Estimates, from a fitted model

Columns: ML-estimated volume modulus [GPa]; ML-estimated thermal conductivity [W/(m K)]
LaNi1.7P1.8S0.2 | 113 12
Sr3V2S4O3 (P6_3, no. 173) | 55 1.4
Cs4I2O9 | 24.9 0.9
KCa2Co2 | 18.5 14
Al0.7Ga0.3PO4 (C222_1, no. 20) | 23.0 3.2
Rb2PNO2 | 35.9 1.1
GdCrGe | 72 4.0
GdBiO3 | 86 1.5
Bi2PbO4 | 33.8 1.4
K1.82Cd0.18Mn2O7 | 24.5 1.6
VGa | 145 19
DySi2B2 | 137 41
Cs3Zr2Cl3O16 | 25.4 1.3
Cd3N2 | 112 6.5
TlGaO2 | 67 2.6
P0.1Bi1.9Ga4O9 | 103 3.2
Li5CrH2Br2Cl8 | 20.1 0.71
Hg3O2F2 | 86 1.4
NbCu0.1Ag0.9Cl6 | 16.7 0.58
Li2AlN | 65 30
La2Zn0.7Au0.3 | 40.6 4.9
Eu5V9 | 56 6.0
CaBiIO2 | 41.2 1.3
Cs3Eu3Mn12Zn3As14 | 36.8 1.6